trigonal FeNb2S6 in P-31m, No. 162 by ML-r2SCAN+rVV10 => largest local moment 3.02 μB
trigonal NaLi12Ni4SnC6 in P-3m1, No. 164 by ML-r²SCAN => largest local moment 0.357 μB
rhombohedral Co7Ag2P3O21 in R3, No. 146 by ML-r²SCAN => largest local moment 2.17 μB
Sr3NiS4 in Pnnm by ML-HSE => largest local moment 1.42 μB
cubic VCoS in F-43m, No. 216 by ML-r²SCAN => largest local moment 1.11 μB
Ce2Ni21B6 in Fm-3m by ML-r²SCAN => largest local moment 0.347 μB
Sc18Co8Hf4GeSi in P4/mmm by ML-r²SCAN => largest local moment 1.23 μB
orthorhombic Pd6Cu2Au in Fmmm, No. 69 by ML-r²SCAN => largest local moment 0.216 μB